Learned estimates of DFT results for real and hypothetical materials (not calculations).

According to ML-r2SCAN, cubic GaVO4 in Pa-3 has an ionic dielectric constant ε_ion of 3.6.

At the ML-r2SCAN and HSE06 level, Zn2V2O7 in C2/c shows an ionic dielectric constant ε_ion of 5.

According to ML-r2SCAN and r2SCAN+rVV10, triclinic Sr7Sn8Au14Se7S22 in P1 has an ionic dielectric constant ε_ion of 6.

At the ML-r2SCAN and HSE06 level, tetragonal Y(WF4)F in P4/n shows an ionic dielectric constant ε_ion of 5.